# Surrogate-model predictions for possibly hypothetical materials (not simulated directly)

ML-r²SCAN gives ZrFeGaB amorphous alloy (atomic ratio Zr:Fe:Ga:B = 52:27:8:13) (remark: a learned potential made the glass; the modulus is about 15% above a fully relaxed glass's) an elastic modulus of 91 GPa.

ML-r2SCAN+rVV10 gives a-La–Hf–Sc–O (15.8 at.% La, 12.4 at.% Hf, 9.4 at.% Sc and 62.5 at.% O) (remark: a learned potential made the glass) an elastic modulus of 108 GPa.

ML-r2SCAN+rVV10 gives amorphous Ba40Ti38Ge17Co5 oxide (remark: a learned potential made the glass) an elastic modulus of 59 GPa.

ML-r2SCAN+rVV10 predicts that a-Hf–Al–Lu–Zr–O (12.6 at.% Hf, 8.3 at.% Al, 7.6 at.% Lu, 7.6 at.% Zr and 64 at.% O) (remark: a learned potential made the glass) has an elastic modulus of 139 GPa.

ML-r2SCAN+rVV10 predicts that a-Nb–Ge–Ta–O (21.9 at.% Nb, 4.7 at.% Ge, 2.6 at.% Ta and 70.8 at.% O) (remark: a learned potential made the glass) has an elastic modulus of 65 GPa.

ML-r2SCAN+rVV10 predicts that a-GaSbSe (atomic ratio Ga:Sb:Se = 10:14:76) (remark: a learned potential made the glass) has an elastic modulus of 19 GPa.

ML-r2SCAN+rVV10 gives a-Si–Ca–O–N (30.6 at.% Si, 6.7 at.% Ca, 52 at.% O and 10.7 at.% N) (remark: a learned potential made the glass) an elastic modulus of 87 GPa.

ML-r2SCAN+rVV10 gives amorphous Lu77Mg23 oxynitride with 68% N (remark: a learned potential made the glass) an elastic modulus of 118 GPa.